Estimated by a model fitted to DFT

A S substitutional on Si complexed with vanadium at an interstitial site in 4H-SiC was studied in estimated HSE06, where its binding energy Eb for (S_Si-vanadiumᵢ)³⁺ formed from S_Si²⁺ + vanadiumᵢ⁺ (energy released on pairing) equals -0.5 eV. Magnesium replacing a gallium atom next to an iron atom at an interstitial site in cubic GaAs was studied in estimated HSE06 (remark: shallow levels aren't counted), where its transition level above valence band (0/-1) equals 1.09 eV. Fe on Hf's site next to La on Hf's site in monoclinic HfO2 was studied in ML-predicted HSE06, where its reaction energy gain for Fe_Hf(+1) + La_Hf(+1) → Fe_Hf–La_Hf(+2) equals 0.49 eV. Within ML-HSE06, the Ag_Ga-Re_Ga complex in wurtzite GaN (remark: shallow levels aren't counted) is found to have a position of the +2/+1 level above the VBM of 0.38 eV. The Zr_Ti substitutional defect and substitutional F on the O site side by side in anatase TiO2 (I41/amd) was studied in surrogate HSE06, where its binding energy with the Fermi level at mid-gap equals -0.09 eV. Interstitial Mn as a nearest neighbour of an extra Mn atom between lattice sites in silicon was studied in surrogate HSE06, where its charge-conserving binding energy for Mn_i(+1) + Mn_i(+1) → Mn_i–Mn_i(+2) equals 0.77 eV. Mobile interstitial Na, q = +1 in ZrO2 (monoclinic) was studied in ML-r2SCAN, where its kinetic barrier to long-range diffusion equals 2.33 eV. The nearest-neighbour pair of interstitial Be and Lu at a site normally held by Hf in HfZrO4 (Pc) (an ordered alloy) was studied in ML-predicted HSE06, where its equilibrium binding energy at the conduction band's bottom equals -0.03 eV.